Estimates for ideal, clean interfaces

fcc Ag(100) deposited on orthorhombic Pd$_{3}$Te$_{2}$(010) / ML-estimated r2SCAN+rVV10 / work of separation 1.8 J/m2
rhombohedral RbTmO$_{2}$(10$\bar{1}$4) deposited on pyrochlore Lu$_{2}$Sn$_{2}$O$_{7}$(110) / ML-estimated r2SCAN+rVV10 / work of separation 1.2 J/m2
I4/mcm Ta2Si(101) on Pna21 BiInO3(010) / ML-estimated r2SCAN+rVV10 (remark: this method failed a lab check: work of separation) / work of separation 2.8 J/m2
fluorite-type PtIn$_{2}$(111) deposited on cubic Fe$_{4}$N(111) / ML-estimated r2SCAN+rVV10 / work of separation 2.6 J/m2